Estimates, from a fitted model

# ML-estimated bulk modulus [GPa]; ML-estimated formation enthalpy [eV/atom]; ML-estimated mean atomic volume [Å^3]; ML-estimated Debye temperature [K]
VC$_4$: 226 -0.07 8.27 933
CaSiAu: 78 -0.67 20.6 282
Cd$_2$FeBr$_6$ (#225): 23.0 -1.0 28.1 151
Ag3Te2Zn: 50.1 -0.24 23.3 152
Yb$_2$Sb$_3$F$_{19}$: 28.0 -3.0 14.95 256
Cs$_3$Ni$_2$SbO$_6$: 47.5 -1.6 19.55 238
Ti$_{0.3}$Mn$_{0.7}$: 138 -0.28 13.19 460
Lu$_4$Br$_7$: 22.0 -1.8 29.4 156
Al0.33Fe0.67O2H: 157 -1.8 8.45 666
Ga7Ru3: 155 -0.40 14.72 414
Rb$_3$FeAg$_3$P$_7$O$_{22}$: 50 -2.2 14.24 339
Mn$_{0.96}$Mg$_{0.04}$As$_{0.968}$ (#194): 37.3 -0.32 17.27 289
Sb$_7$Co$_2$: 92 -0.14 23.6 297
Ge$_{0.0997}$Sn$_{0.8973}$Se: 34.4 -0.42 26.7 189
Mg$_{2.99}$Bi$_{0.01}$Sb$_2$ (#164): 38.2 -0.48 26.3 228
Rb$_4$TiO$_4$: 34.2 -2.3 21.8 211
BaTe$_2$O$_5$: 36.5 -1.8 17.56 228
BaNi(SiO$_3$)$_2$: 82 -2.9 13.02 441
Ni$_{0.9}$Co$_{0.1}$: 191 -0.03 10.92 461
Nb$_2$Pd$_4$O$_9$: 153 -1.6 11.93 372
FeBrO (#59): 33.4 -1.3 18.33 236
NbCoC$_2$: 273 -0.27 9.83 654
Sb5.19Te1.81Mo3: 110 -0.18 22.4 290
CsTlF$_4$: 31.4 -2.3 19.15 169
Cr$_2$Se$_3$O$_{12}$: 53 -1.2 13.25 412
B$_{0.48}$TePd$_{2.94}$Au$_{0.06}$: 128 -0.31 15.83 194
NaBaF3: 55 -3.7 15.58 352
Sc$_2$TeO$_2$: 92 -3.1 16.43 376
Co$_3$Te$_2$As$_2$O$_{14}$ (#12): 97 -1.3 12.03 415
YbDySi: 62 -0.71 25.0 241
MgH$_2$C$_2$O$_6$: 49.7 -1.7 9.40 531
HfMg$_2$TiO$_6$: 157 -3.4 10.65 568